Neural-network predictions for real and hypothetical materials (not calculations)

ML-r2SCAN shifted to the HSE06 gap run on LiZnGaF6 (P-31c) finished: absorption coefficient at 589 nm from direct transitions = 0.0 per μm
ML-r²SCAN run on Ba3Ti6In7Cu4 (C2/m) finished: ε2^inter(5 eV) = 7.15